Machine-learning estimates, not calculations

Task: estimate the surrogate HSE06 result for In on Hf's site next to interstitial Cr in HfZrO4 (Pc) (an ordered alloy) (remark: shallow levels aren't counted).
Answer: (−/2−) CTL above the VBM 4.98 eV

Q: What does surrogate HSE06 give for the complex formed by Fe incorporated on the Al sublattice and Sn incorporated on the Al sublattice in AlN (remark: shallow levels aren't counted)?
A: The (+/0) CTL above the VBM is 2.75 eV.

Task: estimate the surrogate HSE06 result for the complex formed by As incorporated on the Ti sublattice and Cu incorporated on the Ti sublattice in anatase TiO₂ (I4₁/amd, tetragonal) (remark: shallow levels aren't counted).
Answer: (2−/4−) CTL above the VBM 3.6 eV

Q: What does surrogate HSE06 give for the complex formed by As incorporated on the N sublattice and Re incorporated on the Si sublattice in beta-Si₃N₄ (remark: shallow levels aren't counted)?
A: The (0/−) CTL above the VBM is 3.96 eV.

Q: What does ML-HSE06 give for the complex formed by Na incorporated on the Hf sublattice and an O self-interstitial in monoclinic HfO₂ (remark: shallow levels aren't counted)?
A: The (3−/5−) CTL above the VBM is 3.2 eV.

Q: What does surrogate HSE06 give for In on Mg's site next to Zn on Mg's site in MgO (Fm-3m) (remark: shallow levels aren't counted)?
A: The (+/0) CTL above the VBM is 5.9 eV.

Q: What does ML-predicted HSE06 give for Cl on P's site next to interstitial vanadium (V, which isn't a vacancy) in zinc-blende GaP (F-43m) (remark: shallow levels aren't counted)?
A: The (3+/2+) CTL above the VBM is 0.67 eV.

Q: What does ML-estimated HSE06 give for Ge on In's site next to interstitial Cr in bixbyite In2O3 (Ia-3) (remark: shallow levels aren't counted)?
A: The (3+/2+) CTL above the VBM is 1.84 eV.

Task: estimate the ML-predicted HSE06 result for the complex formed by Cr at an interstitial site and H at an interstitial site in low quartz (SiO₂) (remark: shallow levels aren't counted).
Answer: (+/0) CTL above the VBM 4.64 eV

Q: What does estimated HSE06 give for Au on Si's site next to interstitial N in 3C-SiC (F-43m) (remark: shallow levels aren't counted)?
A: The (+/0) CTL above the VBM is 0.42 eV.

Task: estimate the ML-estimated HSE06 result for the complex formed by Zn incorporated on the Ca sublattice and a F self-interstitial in cubic CaF₂ (Fm-3m, cubic) (remark: shallow levels aren't counted).
Answer: (+/0) CTL above the VBM 1.29 eV

Task: estimate the surrogate HSE06 result for the complex formed by Ga incorporated on the Al sublattice and Ni at an interstitial site in α-Al₂O₃ (remark: shallow levels aren't counted).
Answer: (3+/2+) CTL above the VBM 0.8 eV

Q: What does ML-HSE06 give for the complex formed by Ca incorporated on the Sn sublattice and Cu at an interstitial site in rutile SnO₂ (P4₂/mnm, tetragonal) (remark: shallow levels aren't counted)?
A: The (2+/+) CTL above the VBM is 0.08 eV.

Q: What does ML-HSE06 give for Cd on Ga's site next to P on O's site in InGaZnO4 (P2/m) (an ordered alloy) (remark: shallow levels aren't counted)?
A: The (−/2−) CTL above the VBM is 2.67 eV.

Q: What does ML-HSE06 give for the complex formed by a substitutional C impurity and vanadium at an interstitial site in Si (remark: shallow levels aren't counted)?
A: The (2+/+) CTL above the VBM is 0.32 eV.

Q: What does ML-predicted HSE06 give for F on O's site next to W on La's site in rhombohedral LaAlO3 (R-3c) (remark: shallow levels aren't counted)?
A: The (+/0) CTL above the VBM is 4.61 eV.

Task: estimate the ML-estimated HSE06 result for the complex formed by Co incorporated on the Ge sublattice and Na at an interstitial site in zincblende Si₀.₅Ge₀.₅ (ordered arrangement of the alloy atoms) (remark: shallow levels aren't counted).
Answer: (+/0) CTL above the VBM 0.33 eV

Task: estimate the ML-predicted HSE06 result for C on O's site next to Li on Zr's site in monoclinic ZrO2 (P21/c) (remark: shallow levels aren't counted).
Answer: (3+/+) CTL above the VBM 2.63 eV

Task: estimate the ML-predicted HSE06 result for the complex formed by a Ga-on-As antisite and Y incorporated on the Ga sublattice in GaAs (remark: shallow levels aren't counted).
Answer: (0/−) CTL above the VBM 0.61 eV

Task: estimate the surrogate HSE06 result for the complex formed by Si incorporated on the S sublattice and Ta incorporated on the Mo sublattice in 2H-MoS₂ (remark: shallow levels aren't counted).
Answer: (+/0) CTL above the VBM 0.12 eV

Q: What does surrogate HSE06 give for the complex formed by Ca incorporated on the Ga sublattice and Cl at an interstitial site in GaN (remark: shallow levels aren't counted)?
A: The (−/2−) CTL above the VBM is 2.95 eV.

Task: estimate the ML-HSE06 result for the complex formed by Be at an interstitial site and Cu at an interstitial site in cubic diamond (C) (remark: shallow levels aren't counted).
Answer: (0/−) CTL above the VBM 4.9 eV

Task: estimate the estimated HSE06 result for the complex formed by a Zn vacancy defect and F at an interstitial site in ZnO (remark: shallow levels aren't counted).
Answer: (+/0) CTL above the VBM 0.35 eV

Task: estimate the ML-estimated HSE06 result for the complex formed by Mg incorporated on the Ge sublattice and Y incorporated on the Ge sublattice in alpha-quartz GeO₂ (P3₁21, trigonal) (remark: shallow levels aren't counted).
Answer: (2−/3−) CTL above the VBM 4.36 eV